Machine-learning estimates for real and hypothetical materials (not calculations):

formula, functional, estimated first layer's gap [eV]
In0.25Al0.625Ga0.125Sb/Al0.3125Ga0.6875As0.625Sb0.375 interface (substrate: InAs0.125P0.875(110)), ML-HSE06 + SOC, 0.68